Rough figures, taken from calculations and perturbed at random.

For In replacing Ge or Si at the interface between Si$_{0.5}$Ge$_{0.5}$ and the Si(111) substrate (1.95×10¹⁴/cm²) (remark: the alloy is an ordered stand-in), approximate r²SCAN gives the energy relative to the main interface site (in place of Ge, in the first atomic layer of Si0.5Ge0.5) as 0.05 eV.
The energy relative to the main interface site (in place of Ge, in the interior of Ge) obtained with approximate r²SCAN for bismuth occupying the germanium site at the interface of GaAs grown on (110)-oriented germanium (1.46×10¹⁴/cm²) is -0.1 eV.
The energy relative to the main interface site (in place of Ge, in the third atomic layer of Si0.75Ge0.25) obtained with approximate r²SCAN for As in place of Ge or Si at the interface of Si on Si0.75Ge0.25(001) (1.66×10¹⁴ per cm²) (remark: the alloy is an ordered stand-in) is about 0.0 eV.
Property: energy relative to the main interface site (in place of N, in the interior of GaN); system: Bi replacing N at the interface between In$_{0.25}$Ga$_{0.75}$N and the GaN(0001) substrate (2.85×10¹⁴/cm²); approximate HSE06 value: about 0.72 eV.
In this work, the energy relative to the main interface site (in place of Si, in the second atomic layer of Si) for Zn_Ge or Zn_Si at the Ge/Si(111) interface (1.95×10¹⁴/cm²) at the approximate r²SCAN level is 0.7 eV.
Within approximate r²SCAN, the energy relative to the main interface site (in place of Ga, in the eighth atomic layer of In0.5Ga0.5P) for Sc in place of Al, Ga or In at the interface of In0.5Al0.5P on In0.5Ga0.5P(001) (1.55×10¹⁴ per cm²) comes to 0.05 eV.
Our approximate r²SCAN estimate of the energy relative to the main interface site (in place of Ge, in the first atomic layer of Ge) for Zn_Ge or Zn_Si at the Ge/Si(111) interface (1.95×10¹⁴/cm²) is 0.0 eV.
The approximate HSE06 data give the energy relative to the main interface site (in place of Si, in the second atomic layer of Si0.75Ge0.25) for Ga replacing Ge or Si at the interface between Si$_{0.75}$Ge$_{0.25}$ and the Si(110) substrate (1.19×10¹⁴/cm²) (remark: the alloy is an ordered stand-in) as -0.03 eV.
If approximate r²SCAN is used for In$_{0.25}$Ga$_{0.75}$As on GaAs(001) with Cu incorporated interstitially at the interface (1.56×10¹⁴/cm²), the resulting energy relative to the main interface site (as an interstitial, in the interface) is 0.01 eV.
Property: energy relative to the main interface site (in place of Si, in the interior of Si); system: In in place of Ge or Si at the interface of Si0.75Ge0.25 on Si(001) (1.69×10¹⁴ per cm²) (remark: the alloy is an ordered stand-in); approximate HSE06 value: about 0.21 eV.
With exchange and correlation described by approximate r²SCAN, the energy relative to the main interface site (in place of Si, in the second atomic layer of Si) for S in place of Ge or Si at the interface of Si on Si0.75Ge0.25(001) (1.66×10¹⁴ per cm²) (remark: the alloy is an ordered stand-in) is about 0.0 eV.
Based on approximate r²SCAN, the energy relative to the main interface site (in place of Ge, in the second atomic layer of Ge) for Si$_{0.5}$Ge$_{0.5}$ on Ge(001) with a substitutional Al impurity (Ge or Si site) at the interface (1.55×10¹⁴/cm²) (remark: the alloy is an ordered stand-in) is estimated at about 0.1 eV.
If you need the energy relative to the main interface site (in place of Si, in the first atomic layer of Si0.5Ge0.5) for Mg replacing Ge or Si at the interface between Si$_{0.5}$Ge$_{0.5}$ and the Si(110) substrate (1.19×10¹⁴/cm²) (remark: another sort of site lies lower; the alloy is an ordered stand-in), approximate r²SCAN gives about 0.16 eV.
The table lists the approximate HSE06 energy relative to the main interface site (in place of Ge, in the second atomic layer of Ge) for B in place of Ge or Si at the interface of Ge on Si0.25Ge0.75(001) (1.59×10¹⁴ per cm²) (remark: the alloy is an ordered stand-in) as 0.02 eV.
The energy relative to the main interface site (as an interstitial, in the interface) obtained with approximate r²SCAN for H as an interstitial at the interface of GaP on Si(001) (1.69×10¹⁴ per cm²) is about 0.00 eV.
